Estimates from a network trained on simulations for known or invented materials (not calculations):

Formula & Space group & Functional & E$_{surf}$ [J/m2] \\
\hline
orthorhombic CdGaSbS (110) surface & Pna2$_{1}$ & ML-DFT (r2SCAN) & 0.41 \\